Rough figures, taken from calculations and perturbed at random.

Evaluating the (−2/0) CTL above the VBM for the Ti$_{Zr}$-Vac$_{Zr}$ complex in m-zirconium oxide (remark: the host may rearrange around Ti_Zr–v_Zr(0); the host may rearrange around Ti_Zr–v_Zr(-2); Ti_Zr–v_Zr can rearrange into a lower defect) with approximate PBE0 gives about 2.45 eV.
With the approximate DFT (r2SCAN) functional, the diffusivity activation energy E$_{A}$ for vacancy-assisted diffusion of substitutional Ta on Au sites in gold works out to about 2.3 eV.
The short answer is that the approximate r²SCAN+rVV10 with HSE06 band edges band offset VBM(SnSb$_{2}$Te$_{4}$) − VBM(Mg$_{2}$Ge) for rhombohedral SnSb$_{2}$Te$_{4}$(0001) on top of cubic Mg$_{2}$Ge(111) is about -0.3 eV.
The value we adopt for the approximate hybrid DFT (HSE06) E$_{b}$ for Al$_{Si}$ (q = 0) + La$_{Hf}$ (q = -1) ⇌ (Al$_{Si}$–La$_{Hf}$) (q = -1) (isolated defects minus complex) of the Al$_{Si}$-La$_{Hf}$ complex in hafnon (hafnium orthosilicate) (remark: Al_Si–La_Hf can rearrange into a lower defect) is 0.26 eV.
